Estimates, from a fitted model

Each compound, then its ML-estimated band gap [eV]
ZnCu2GeO4: 1.80
Cu3LiGeSe4: 1.51
hexagonal SiC0.85Rh0.15 (space group #186): 2.31
IOF2.4H0.6: 3.76
Cu0.9Ag0.1SbS2: 1.40
TlAl0.1Ga0.9Te2: 1.02
WO1.5Se0.5: 1.29
GaBa0.99Sr0.01O2: 3.83
As2O: 1.86
cubic Mn0.97Sr0.03O (space group #225): 3.82
Ba2B5: 1.65
Yb2HgSe4 (space group Fd-3m): 1.37
Na5Te2Cl: 2.97
Ba2NiSe4O10Cl2: 3.92
Fe2Si0.2Ge0.8O4: 2.63
Al5Cd4CsSe12: 2.73
K2Se0.96S0.04: 1.82
Na0.1Li0.9CdP: 1.35
Al0.1FeGa2.9: 0.41
PbIn2CdS5: 1.78
TbPrVI3O13: 2.99
Tl0.02TePb0.98: 0.32
HBa2As3O10: 4.93
ZnVNaO4: 3.05
Dy3Ga4SiAg3O14: 3.42
Y2BaTe5O14: 3.65
K0.7Li0.3F: 10.87
Ga1.5Sb0.5Se0.15: 0.70
GeBiBrO2: 2.44
GdCo2O4Cl: 2.36
AsSbSe2O8: 4.00
DyAgTe2: 1.17